Estimates for ideal, clean interfaces

[estimated r²SCAN+rVV10] hexagonal Hf(10-10) with a cubic Nb₃Ge(100) overlayer: work of separation W_sep = 4.49 J/m2
[estimated r²SCAN+rVV10] trigonal CaMg₂N₂(0001) with a rhombohedral GeSb₂Te₄(0001) overlayer: work of separation W_sep = 0.51 J/m2
[estimated r²SCAN+rVV10] hexagonal Hf(0001) with a MoSi2-type TaNi₂(112) overlayer: work of separation W_sep = 4.77 J/m2
[estimated r²SCAN+rVV10] cubic AlP(110) with a tetragonal TiH₂(112) overlayer (remark: this method failed a lab check: work of separation): work of separation W_sep = 1.31 J/m2
[estimated r²SCAN+rVV10] pyrite-type CuS₂(100) with a cubic ScS(100) overlayer: work of separation W_sep = 1.95 J/m2
[estimated r²SCAN+rVV10] monoclinic InTaO₄(110) with a marcasite-type NiSb₂(010) overlayer (remark: this method failed a lab check: work of separation): work of separation W_sep = 0.83 J/m2
[estimated r²SCAN+rVV10] trigonal CdAs₂O₆(10-10) with a δ-NbN(100) overlayer (remark: this method failed a lab check: work of separation): work of separation W_sep = 3.17 J/m2
[estimated r²SCAN+rVV10] zircon-type ZrSiO₄(110) with an orthorhombic PbCl₂(100) overlayer: work of separation W_sep = 0.59 J/m2
[estimated r²SCAN+rVV10] I4/mcm Cr5B3(001) on Im-3m Nb(100): work of separation W_sep = 4.88 J/m2
[estimated r²SCAN+rVV10] R-3m Ti5Al2C3(0001) on Pm-3m Ti3AlC(110): work of separation W_sep = 4.13 J/m2
[estimated r²SCAN+rVV10] monoclinic Ga₂O₃(100) with an α-MoGe₂(001) overlayer (remark: this method failed a lab check: work of separation): work of separation W_sep = 0.99 J/m2
[estimated r²SCAN+rVV10] TiO₂(100) [P4₂/mnm] with a rhombohedral PdCoO₂(01-15) overlayer (remark: this method failed a lab check: work of separation): work of separation W_sep = 1.26 J/m2
[estimated r²SCAN+rVV10] hexagonal PbI₂(0001) [4H polytype] with an orthorhombic HfTe₅(010) overlayer (remark: this method failed a lab check: work of separation): work of separation W_sep = 0.18 J/m2
[estimated r²SCAN+rVV10] cubic BaSnO₃(100) with a cubic ScPdSb(100) overlayer: work of separation W_sep = 1.72 J/m2
[estimated r²SCAN+rVV10] orthorhombic CaZrO₃(100) with a tetragonal CuInS₂(110) overlayer: work of separation W_sep = 1.12 J/m2
[estimated r²SCAN+rVV10] orthorhombic Sr₂Sn(001) with a B2 TbMg(100) overlayer (remark: this method failed a lab check: work of separation): work of separation W_sep = 1.29 J/m2